Machine-learning estimates, not calculations

tetragonal TaO2(101) grown on rhombohedral Sr3V2O8(0001) was studied in surrogate r2SCAN+rVV10 (remark: this method failed a lab check: work of separation), where its W_sep equals 1.5 J m⁻².